These calculated values have been blurred a little, so none is exact.

With approximate DFT-r2SCAN, the transition level (2+/0) above Ev for a pair made of a N interstitial defect and a N interstitial defect in monoclinic HfO2 is 1.04 eV.
Evaluating the ΔE_seg (bulk Si → interface) for B replacing Ge or Si at the interface between Si0.75Ge0.25 and the Si(001) substrate (1.69×10¹⁴ per cm²) (remark: the alloy is an ordered stand-in) with approximate DFT-HSE06 gives -0.1 eV.
Density functional theory with approximate DFT-r2SCAN puts the activation barrier for 3D migration (upper bound) for Ru migration by the interstitial mechanism in HfO2 (P21/c, monoclinic, charge +1, unpaired electrons: 1) at about 3.73 eV.
For a system consisting of InAsP (P content 50%)/InAsP (P content 68.75%) (substrate: InAs(001)), the approximate HSE06 with spin–orbit coupling CBO (InAs0.3125P0.6875 relative to InAs0.5P0.5) is about 0.4 eV.
